Within ML-r2SCAN, La₄Y₁₄Zn₈Ir₇ (P2₁/m) is found to have a shear modulus of 25 GPa. Y7Mn8GeTe8O48 (P-1) was studied in ML-r2SCAN+U, where its shear modulus equals 70 GPa.